## LiN3·H2O [P63/mcm], N vacancy migration, ion charge: 3, path: the easiest
ML-r²SCAN on a learned potential's paths results
migration barrier Em: 0.75 eV

## Y3TaSe7 [Cmcm], Y vacancy migration, ion charge: 3, path: the easiest
ML-r²SCAN on a learned potential's paths results
migration barrier Em: 1.23 eV